- Zr₅O₂N₅ (C2/m, no. 12): ML-DFT (r2SCAN) room-temperature resistivity 58 micro-ohm cm
- Rb₄Mo₃O₁₁ (Pnma, no. 62), (001) facet, from the bulk band edges: ML-DFT (r2SCAN) E_vac − E_VBM 6.60 eV